According to an ML model of a learned potential, a-SiScOxNy (Si:Sc = 87:13, O:N = 78:22) has a density of 2.58 g/cm3.
According to an ML model of a learned potential, a-Si₀.₁₈Sb₀.₁Te₀.₀₇Se₀.₆₅ has a density of 3.97 g/cm3.